Properties predicted by machine learning for materials that may not exist.

When Ag₂InGe(011̄2) surface in R3̄m is calculated with ML-r2SCAN, the workfunction is 4.26 eV.